# Predictions of a model fitted to DFT for possibly hypothetical materials (not calculations)

crystal	symmetry	functional	CIE 1976 lightness
monoclinic intermetallic Ca2LaY9Ru6	P2/c	ML-r2SCAN meta-GGA	76
rhombohedral Ir8C4O3H	R-3m	ML-r2SCAN meta-GGA	72
YTi4Al	Cmmm	ML-r2SCAN meta-GGA	80
orthorhombic barium calcium copper silicide BaCaCuSi3	Fmmm	ML-r2SCAN meta-GGA	70
orthorhombic intermetallic SrNiGa4	Cmcm	ML-r2SCAN meta-GGA	86
orthorhombic intermetallic Sc2Ga3Sn3	Pmmm	ML-r2SCAN meta-GGA	87
tetragonal intermetallic Mg2Ir4ZnHf	P4/mmm	ML-r2SCAN meta-GGA	77
tetragonal intermetallic AgGa	P4/mmm	ML-r2SCAN meta-GGA	92
tetragonal intermetallic IrPdZnAl	P4mm	ML-r2SCAN meta-GGA	77
monoclinic intermetallic Y2PtAl2	C2/m	ML-r2SCAN meta-GGA	77
orthorhombic intermetallic Y5Pt2Ag	Pbam	ML-r2SCAN meta-GGA	78
orthorhombic barium iridium germanide Ba2Ir3Ge3	Pmmn	ML-r2SCAN meta-GGA	73
monoclinic intermetallic Ti6IrPt5	C2/m	ML-r2SCAN meta-GGA	80
orthorhombic intermetallic ZrPdZn2	Cmcm	ML-r2SCAN meta-GGA	80
monoclinic calcium lanthanum nickel nitride Ca2La7Ni3N9	C2/m	ML-r2SCAN meta-GGA	59
CaRhPd2V	Imm2	ML-r2SCAN meta-GGA	80